Rough figures, taken from calculations and perturbed at random

According to approximate r²SCAN, bromine diffusing interstitially in indium oxide (No. 206) (bixbyite, -1 charge state) (remark: In r2SCAN a form with the displaced host atom further from the guest, or the host further rearranged, lies up to 0.3 eV below the lowest compact form) has a migration barrier (in all three dimensions) of 1.28 eV.
At the approximate r²SCAN level, indium diffusing interstitially in germanium dioxide (No. 136) (rutile, +3 charge state) (remark: In r2SCAN a form with the displaced host atom further from the guest, or the host further rearranged, lies up to 0.5 eV below the lowest compact form) shows a migration barrier (along [0 0 1]) of 1.02 eV.
At the approximate r²SCAN level, sodium diffusing interstitially in tin dioxide (No. 136) (rutile, +1 charge state) shows a migration barrier (along [0 0 1]) of 0.57 eV.
At the approximate r²SCAN level, Al migration by the vacancy mechanism in Si (Fd-3m) (diamond-cubic, on Si's site, paired with a vacancy of Si, charge -1) (remark: In r2SCAN, at the lowest form, the triplet lies only +0.06 eV from the closed shell before it relaxes, and it has a path only in the smaller cell) shows a migration barrier (in all three dimensions) of 1.63 eV.
According to approximate r²SCAN, sodium diffusing interstitially in gallium phosphide (No. 216) (zinc-blende, +1 charge state) has a migration barrier (in all three dimensions) of 0.94 eV.
At the approximate r²SCAN level, Zr migration by the interstitial mechanism in GaAs (F-43m) (zinc-blende, charge +1, unpaired electrons: 3) (remark: If the spin changes on the way, to 1 unpaired electrons, the barrier in r2SCAN could be as low as 1.26 eV) shows a migration barrier (in all three dimensions) of 1.44 eV.
At the approximate r²SCAN level, vacancy-assisted diffusion of substitutional silver on titanium sites in titanium disilicide (No. 70) (C54) shows a migration barrier (along [0 1 1]) of 4.31 eV.
According to approximate r²SCAN, phosphorus diffusing interstitially in aluminum nitride (No. 186) (wurtzite, -1 charge state) has a migration barrier (in all three dimensions) of 1.76 eV.